Q: What does ML-r2SCAN+rVV10 give for Si3Ge (210) [diamond structure (310)] on Cs2PtC2 (10-10) (remark: this method failed a lab check)?
A: The interface separation energy is 0.48 J m⁻².

Task: estimate the ML-r2SCAN+rVV10 result for Fd-3m ZnAl2O4(110) on Ibam SiS2(010), fit 2 (remark: this method failed a lab check).
Answer: interface separation energy 0.30 J m⁻²

Q: What does ML-r2SCAN+rVV10 give for La2BiO2 (101) on Ge (111) (remark: this method failed a lab check)?
A: The interface separation energy is 1.32 J m⁻².

Task: estimate the ML-r2SCAN+rVV10 result for P4/mmm TiAl(101) on Pnma TiB(101) (remark: this method failed a lab check).
Answer: interface separation energy 4.06 J m⁻²